Machine-learning estimates for materials that may not exist.

Formula; Symmetry; Method; Linear absorption coefficient (direct transitions, 589 nm) [per μm]
Sr2NiF6; P42/mnm; ML-r2SCAN+U shifted to the HSE06 gap; 0.0